Learned estimates of DFT results for possibly hypothetical materials (not simulated directly):

At the ML-HSE06 level, RbLiCuPO4 (P32) shows a predicted band gap of 4.51 eV. According to ML-HSE06, cubic rubidium hexaiodopalladate(IV) has a predicted band gap of 0.47 eV. According to ML-HSE06, BaGa₂Te₄ (#97) has a predicted band gap of 1.15 eV. At the ML-HSE06 level, BaSr₃O₄ (#65) shows a predicted band gap of 4.17 eV. According to ML-HSE06, SrCa(CO₃)₂ (#26) has a predicted band gap of 6.79 eV. According to ML-HSE06, LiHI (#12) has a predicted band gap of 5.72 eV. According to ML-HSE06, Mg₅H₂₀Br₉N₅F₆ (#13) has a predicted band gap of 5.58 eV. At the ML-HSE06 level, C₄H₈N₄O₂ (#2) shows a predicted band gap of 4.89 eV. According to ML-HSE06, Cs₃NaSn₄ (#63) has a predicted band gap of 1.21 eV. At the ML-HSE06 level, Hf₃Mn₃V₅As₁₀ (#129) shows a predicted band gap of 0.00 eV. At the ML-HSE06 level, MnCrCuAsO8 (P-3m1) shows a predicted band gap of 0.88 eV. At the ML-HSEsol level, La₂ZnO₂S₂ (#115) shows a predicted band gap of 3.58 eV. According to ML-HSE06, Zr₃Te₄ (#176) has a predicted band gap of 0.00 eV. According to ML-HSE06, NaMg₃AuO₅ (#8) has a predicted band gap of 3.16 eV. At the ML-HSE06 level, GdSiBO5 (P21/c) shows a predicted band gap of 6.98 eV. At the ML-HSE06 level, BaCaPuS₄ (#6) shows a predicted band gap of 1.55 eV.